Sr2GeO4 [P21/c], Eu on Sr's site, in the growth that favours it most; ML-r²SCAN with HSE06 band edges (remark: further charges may be stable); defect formation enthalpy with the Fermi energy at midgap: -0.2 eV
Ag2 Hg1 Se2 Si1 Te2 [C2], H$_{i}$; an ML model of the study of a defect (r²SCAN+rVV10, against HSE06's band edges) (remark: further charges may be stable); defect formation energy at mid-gap under the most favorable growth conditions: 1.3 eV
pirquitasite (AZTS) [I-4], O$_{S}$, in the growth that favours it most; ML-r²SCAN with HSE06 band edges (remark: further charges may be stable); defect formation enthalpy with the Fermi energy at midgap: 0.8 eV
Cl2 Ge2 Se1 [R3m], S$_{Cl}$; an ML model of the study of a defect (r²SCAN+rVV10, against HSE06's band edges) (remark: further charges may be stable); defect formation energy at mid-gap under the most favorable growth conditions: 0.0 eV
Ge3 Hf1 O8 [P1], F$_{O}$, in the growth that favours it most; ML-r²SCAN with HSE06 band edges (remark: further charges may be stable); defect formation enthalpy with the Fermi energy at midgap: 0.2 eV
aluminum monophosphide (AlP) [F-43m], O$_{Al}$; an ML model of the study of a defect (r²SCAN, against HSE06's band edges) (remark: further charges may be stable); defect formation energy at mid-gap under the most favorable growth conditions: 4.0 eV
ordered Sb$_2$Te$_{2.625}$S$_{0.375}$ [P-1], N$_{Te}$; an ML model of the study of a defect (r²SCAN+rVV10, against HSE06's band edges) (remark: further charges may be stable); defect formation energy at mid-gap under the most favorable growth conditions: 2.6 eV
yttrium sesquioxide (Y$_2$O$_3$) [C2/m], Hf$_{Y}$, in the growth that favours it most; ML-r²SCAN with HSE06 band edges (remark: further charges may be stable); defect formation enthalpy with the Fermi energy at midgap: -1.5 eV